Calculated results with some random noise added

[approximate HSE06] HfZrO4 (Pc), Mg_Hf-Ta_Hf associate, chemically ordered alloy: transition level ε(0/-1) measured from the VBM = 1.35 eV
[approximate HSE06] α-Al2O3 (R-3c), Hf_Al-Zr_Al associate: transition level ε(+1/0) measured from the VBM = 5.46 eV
[approximate HSE06] hexagonal La2O3 (P-3m1), vacancy of O next to interstitial H: transition level ε(-2/-3) measured from the VBM = 5.2 eV
[approximate HSE06] baddeleyite-type HfO2, N_O: transition level ε(+2/-1) measured from the VBM = 1.82 eV
[approximate HSE06] zincblende SiGe, Ga_Si-H_i associate, chemically ordered alloy: transition level ε(0/-2) measured from the VBM = 0.52 eV
[approximate HSE06] low quartz (SiO2), Hf_Si-S_O associate (remark: some electrons of Hf_Si–S_O(-2) may be the host's own; the host may rearrange around Hf_Si–S_O(-2)): transition level ε(0/-2) measured from the VBM = 7 eV
[approximate HSE06] B4 ZnO, Mg_Zn-Sn_Zn associate: transition level ε(+2/+1) measured from the VBM = 1.77 eV
[approximate HSE06] InGaZnO4 (P2/m), N_O-Zn_Ga associate, chemically ordered alloy (remark: the host may rearrange around N_O–Zn_Ga(+2)): transition level ε(+2/-1) measured from the VBM = 1.86 eV
[approximate HSE06] h-BN (P6_3/mmc), Al_B-B_N associate: transition level ε(+2/+1) measured from the VBM = 0.54 eV
[approximate HSE06] beta-Ga2O3, V_Ga (remark: the host may rearrange around v_Ga(-2); v_Ga can rearrange into a lower defect): transition level ε(-2/-3) measured from the VBM = 2.1 eV